# A fitted model's guesses (not first-principles results)

We ran ML-DFT (r2SCAN) on W9N (Amm2) and found that its bulk modulus is 334 GPa.
We ran ML-HSE06 with spin–orbit coupling on the junction between AlAs1−xPx (x = 0.6875) and indium phosphide, strained to GaAs (001) (remark: this method failed a lab check) and found that its electron barrier from the first layer into the second is 0.0 eV.